# Properties predicted by machine learning

We ran ML-r²SCAN with HSE06's shift on amorphous Sr69W31 oxynitride with 50% N (remark: a learned potential made the glass; this method failed a lab check) and found that its estimated band gap energy by the Tauc method is 3.52 eV. When amorphous 33.8Al2O3·56.1SiO2·10.1B2O3 is calculated with ML-r²SCAN with HSE06's shift (remark: a learned potential made the glass; this method failed a lab check), the estimated band gap energy by the Tauc method is 6.47 eV. We ran ML-r²SCAN with HSE06's shift on a-Si0.75Hf0.25O0.8N0.8 (remark: a learned potential made the glass; this method failed a lab check) and found that its estimated band gap energy by the Tauc method is 4.14 eV. We ran ML-r²SCAN with HSE06's shift on amorphous La68Ta27Hf5 oxide (remark: a learned potential made the glass; this method failed a lab check) and found that its estimated band gap energy by the Tauc method is 5.12 eV. We ran ML-r²SCAN with HSE06's shift on amorphous 57.5TiO2·25Bi2O3·17.5WO3 (remark: a learned potential made the glass; this method failed a lab check) and found that its estimated band gap energy by the Tauc method is 3.67 eV. When amorphous 47.4SiO2·15.6La2O3·20.8ZnO·16.2WO3 is calculated with ML-r²SCAN with HSE06's shift (remark: a learned potential made the glass; this method failed a lab check), the estimated band gap energy by the Tauc method is 4.73 eV. We ran ML-r²SCAN with HSE06's shift on amorphous Ta71Al20Mg9 oxide (remark: a learned potential made the glass; this method failed a lab check) and found that its estimated band gap energy by the Tauc method is 4.79 eV. We ran ML-r²SCAN with HSE06's shift on a-Si0.94Zr0.06O0.858N0.761 (remark: a learned potential made the glass; this method failed a lab check) and found that its estimated band gap energy by the Tauc method is 4.03 eV. When amorphous 53.4SiO2·13.6B2O3·19.3MgO·13.6BaO is calculated with ML-r²SCAN with HSE06's shift (remark: a learned potential made the glass; this method failed a lab check), the estimated band gap energy by the Tauc method is 6.63 eV. When amorphous 57.5Ta2O5·23.6GeO2·11HfO2·7.9BaO is calculated with ML-r²SCAN with HSE06's shift (remark: a learned potential made the glass; this method failed a lab check), the estimated band gap energy by the Tauc method is 4.79 eV. We ran ML-r²SCAN with HSE06's shift on amorphous 87.6PbO·12.4Nb2O5 (remark: a learned potential made the glass; this method failed a lab check) and found that its estimated band gap energy by the Tauc method is 3.05 eV. When amorphous 84.4TiO2·11Nb2O5·4.6Al2O3 is calculated with ML-r²SCAN with HSE06's shift (remark: a learned potential made the glass; this method failed a lab check), the estimated band gap energy by the Tauc method is 4.05 eV.